amorphous Mo68Si32 oxide by ML-r2SCAN+rVV10 (remark: a learned potential made the glass) → Young's modulus 43.2 GPa
Na4Li6LaSbO9 (R-3m) by ML-r2SCAN → effective mass of holes 3.09 m_e
C15H10KNO5 (P21) by ML-HSE06 → predicted band gap 3.15 eV
Pb3CdS4 (Ibam) by ML-r2SCAN+rVV10 → electron effective mass m* 0.276 m_e